Surrogate-model predictions

We ran estimated r2SCAN+rVV10 on R-3c LaCuO3(11-20) on R-3m NaInS2(10-14) (remark: this method failed a lab check: work of separation) and found that its interface separation energy is 0.71 J m-2.
We ran estimated r2SCAN+rVV10 on PdCu<sub>3</sub>(111) (Pm-3m) on lead(100) (Fm-3m) and found that its interface separation energy is 1.94 J m-2.
When NaRhO<sub>2</sub>(10-14) (R-3m) on YNiBi(110) (F-43m) is calculated with estimated r2SCAN+rVV10, the interface separation energy is 2.02 J m-2.
When titanium(10-11) (P6<sub>3</sub>/mmc) on tetrapalladium sulfide (100) (P-42<sub>1</sub>c) is calculated with estimated r2SCAN+rVV10, the interface separation energy is 5.3 J m-2.
When Hf<sub>3</sub>AlN(001) (Cmcm) on lanthanum oxide (0001) (P-3m1) is calculated with estimated r2SCAN+rVV10 (remark: this method failed a lab check: work of separation), the interface separation energy is 1.66 J m-2.
We ran estimated r2SCAN+rVV10 on palladium monotelluride (10-10) (P6<sub>3</sub>/mmc) on cadmium germanium arsenide (110) (I-42d) (remark: this method failed a lab check: work of separation) and found that its interface separation energy is 0.98 J m-2.
We ran estimated r2SCAN+rVV10 on boron nitride (110) (F-43m) on lanthanum stannate (100) (Fd-3m) and found that its interface separation energy is 1.65 J m-2.
We ran estimated r2SCAN+rVV10 on Pt<sub>2</sub>Te<sub>3</sub>(0001) (R-3m) on lanthanum fluorosulfide (001) (P4/nmm) (remark: this method failed a lab check: work of separation) and found that its interface separation energy is 0.33 J m-2.
When Ag2BaSnSe4(001) (I222) deposited on LiCl(100) (Fm-3m) is calculated with estimated r2SCAN+rVV10, the interface separation energy is 0.3 J m-2.
When zirconium monotelluride (10-11) (P-6m2) on cadmium uranate (010) (Cmmm) is calculated with estimated r2SCAN+rVV10 (remark: this method failed a lab check: work of separation), the interface separation energy is 2.44 J m-2.
We ran estimated r2SCAN+rVV10 on hafnium disulfide (0001) (P-3m1) on zinc telluride (100) (F-43m) and found that its interface separation energy is 0.28 J m-2.
We ran estimated r2SCAN+rVV10 on P4/nmm LaOF(101) on F-43m CdS(111)A and found that its interface separation energy is 0.94 J m-2.